ML estimates for real and hypothetical materials:

We ran ML-r2SCAN+U shifted to the HSE06 gap on Ba2WF8 in C2/m and found that its estimated absorption edge offset above E_g is 2.82 eV.

We ran ML-r2SCAN+rVV10 shifted to the HSE06 gap on dibismuth tritelluride in R-3 and found that its estimated absorption edge offset above E_g is 0.17 eV.

When cryolite-type sodium hexafluoroindate is calculated with ML-r2SCAN+rVV10 shifted to the HSE06 gap, the estimated absorption edge offset above E_g is 0.18 eV.

We ran ML-r2SCAN+rVV10 shifted to the HSE06 gap on C9H16ClAlNS8 in P-1 and found that its estimated absorption edge offset above E_g is 0.05 eV.